Machine-learned estimates follow: all values approximate what the named method would give, and none is a calculation or measurement. Some random noise has been added.

Based on estimated r2SCAN, the segregation energy for the amorphous Al0.5Ca0.5O0.91N0.23/Si3Ge(001) interface with Ga at a site normally held by Si (remark: an idealized interface; a learned potential made the glass) is estimated at -0.16 eV.
In the estimated HSE06 description of a single Bi atom replacing Si next to one W atom in an interstitial position in 4H-SiC, the neutral-pair binding energy is about 0.5 eV.
The table lists the estimated r2SCAN+rVV10 relaxed work of separation for Ag(001) bonded to ruthenium diboride-type RuB2(110) with Cl at an areal density of 6.1 nm^-2 in between (remark: this method has passed no lab check, and failed one on pairs that react) as 0.7 J/m².
Modelling one Ni atom in an interstitial position held at a monovacancy with two In substituted in its first shell in silicon (remark: all defects neutral) with estimated HSE06, one finds that the interstitial trapping energy is 1.90 eV.
Density functional theory with estimated r2SCAN puts the relaxed separation energy per unit area for Au(111) on PdSi(111) (MnP structure) with 9.8 H atoms per square nanometre where the two meet (remark: not checked against measurements) at 1.14 J/m².
In the case of interstitial Ru placed at the NbRh3-on-Si(001) interface (remark: an idealized interface), the interface segregation energy (referenced to the dopant inside the semiconductor, negative if the best interface site attracts it) from estimated r2SCAN is -2.3 eV.
If estimated HSE06 is used for the SnN2V cluster in Ge (remark: all defects neutral), the resulting total cluster binding energy is 4.2 eV.
At the estimated HSE06 level, the overall binding energy for a dopant-vacancy complex of composition P4V in Ge (remark: all defects neutral) is 5.8 eV.
In this work, the segregation energy per dopant atom for Si occupying one Ge site at the junction of HfAl3 and Ge(110) (remark: an idealized interface) at the estimated r2SCAN level is 0.52 eV.
Property: work of separation (relaxed, with the impurity staying on whichever surface gives the lower energy); system: Pt(001) on thortveitite-type Y2Si2O7(110) with C at 0.60 monolayer coverage where the two meet (remark: not checked against measurements); estimated r2SCAN value: about 0.6 J/m².
With exchange and correlation described by estimated r2SCAN, the work of separation (relaxed separated slabs minus the joined interface, per unit area, with the impurity on its preferred side) for the Pt(001)/rutile-type RuO2(100) junction incorporating 10.8 atoms of F per square nanometre (remark: not checked against measurements) is 1.3 J/m2.
For a system consisting of a single vanadium interstitial placed at the V3Si-on-Si(110) interface (remark: an idealized interface), the estimated r2SCAN bulk-to-interface segregation energy is about -2.5 eV.
For the best-site segregation energy of an extra Co atom between lattice sites at the junction of Y3Ge5 (AlB2 type with ordered vacancies) and Si(111) (remark: an idealized interface), estimated r2SCAN yields -1.83 eV.
